{"compound": "Cu(111) on LaGaO3(010) (orthorhombic perovskite structure)", "method": "ML-r2SCAN+rVV10", "remark": "this method failed a lab check", "adhesion work (no more than twice the surface energy of the metal) [J/m²]": 1.85}
{"compound": "trigonal H3Hf2N4Na", "space_group": "P3m1", "method": "ML-r²SCAN", "net magnetization [μB per atom]": 0.000}
{"compound": "IrGe (011) (Pnma) deposited on CaMgC2O6 (21-34) (R-3)", "method": "ML-r2SCAN+rVV10", "shortest interfacial contact distance [Å]": 2.04}
{"compound": "orthorhombic barium bismuth niobium oxide (BaBiNbO5)", "space_group": "Pbca", "system": "(010) surface, from the bulk band edges", "method": "ML-r²SCAN", "CBM depth below vacuum [eV]": 1.50}